an ML model of a dielectric-dependent hybrid + SOC gives the β-AlₓIn₁₋ₓGaO₃ (x = 0.75)/β-(AlₓIn₁₋ₓ)₂O₃ (x = 0.75) heterojunction grown on β-Al₀.₇₅In₀.₂₅GaO₃(2̄01) (remark: this method failed a lab check) a valence band discontinuity ΔEv (positive if higher in β-Al₀.₇₅In₀.₂₅GaO₃) of 0.10 eV. ML-r2SCAN with HSE06's shift gives non-crystalline Se₀.₆₄Te₀.₂₂Ge₀.₁₄ (remark: a learned potential made the glass; this method failed a lab check) a predicted Tauc optical gap of 1.18 eV.